Estimated by a model fitted to DFT

crystal & theory & remark & work of separation [J/m^2] \\
\hline
tetragonal Sn(100)/cubic PbTe(100) & ML-r²SCAN+rVV10 & this method failed a lab check: work of separation & 0.6 \\
rhombohedral KLaO₂(101̄4)/rhombohedral MgTiO₃(011̄2) & ML-r²SCAN+rVV10 & - & 1.9 \\
cubic InP(110)/cubic ZnAl₂O₄(110) & ML-r²SCAN+rVV10 & - & 1.1 \\
aluminium diboride-structured ScB₂(101̄1) covered by Al(111) & ML-r²SCAN+rVV10 & this method has passed no lab check, and failed one on pairs that react & 2.3 \\
cubic TiW(100) [bcc (100)]/cubic LaRh₂(111) & ML-r²SCAN+rVV10 & - & 3.4 \\
CoAl(110) on SiC(10−10) (4H structure) & ML-r²SCAN+rVV10 & this method failed its lab check & 3 \\
hexagonal Mg(0001)/tetragonal TaO₂(110) & ML-r²SCAN+rVV10 & - & 1.6 \\
trigonal MgI₂(011̄1)/tetragonal Cu₂HgGeS₄(110) & ML-r²SCAN+rVV10 & - & 0.3 \\